# Values estimated by a neural network for known or invented materials (not simulated directly)

* BaCdOSe in P63mc: ML-r2SCAN hole mass (in the ab plane) 0.9 m_e
* lithium magnesium bismuth oxide LiMg3BiO6 in R-3c: ML-r2SCAN hole mass (in the ab plane) 4 m_e
* La3Ca3As2P4 in P-62m: ML-r²SCAN+rVV10 hole mass (in the ab plane) 0.9 m_e
* Fr2CaBr2Cl2 in I4/mmm: ML-r²SCAN+rVV10 hole mass (in the ab plane) 4 m_e
* Tl2TeI2Br4 in I4/m: ML-r²SCAN+rVV10 hole mass (in the ab plane) 1.8 m_e
* K2Mg2(CO3)3 in R3: ML-r2SCAN hole mass (in the ab plane) 10 m_e
* ZnTi4(PO4)6 in R-3: ML-r²SCAN+U hole mass (in the ab plane) 5 m_e
* barium zinc sulfide BaZn3S4 in I-42m: ML-r2SCAN hole mass (in the ab plane) 0.9 m_e
* cesium rubidium thorium chloride CsRbThCl6 in P-31c: ML-r²SCAN+rVV10 hole mass (in the ab plane) 23 m_e
* LuScTl2O6 in R3: ML-r2SCAN hole mass (in the ab plane) 2.9 m_e
* RbPbSbBr6 in P312: ML-r²SCAN+rVV10 hole mass (in the ab plane) 7 m_e
* sodium uranium selenide Na4USe5 in I4/m: ML-r²SCAN+rVV10 hole mass (in the ab plane) 4 m_e
* radium bismuth oxide RaBi2O4 in I41/a: ML-r2SCAN hole mass (in the ab plane) 4 m_e
* strontium copper fluoride Sr4Cu3F14 in P-62m: ML-r2SCAN hole mass (in the ab plane) 41 m_e
* holmium silver sulfide HoAgS2 in R-3m: ML-r²SCAN+rVV10 hole mass (in the ab plane) 0.8 m_e
* lanthanum thallium sulfide LaTl3S3 in R-3: ML-r2SCAN hole mass (in the ab plane) 0.8 m_e